Machine-learning estimates (not simulated directly):

Task: estimate the ML-r2SCAN+rVV10 result for a two-layer Ni₂Te slab (remark: this method failed a lab check).
Answer: work of separation 0.49 J/m²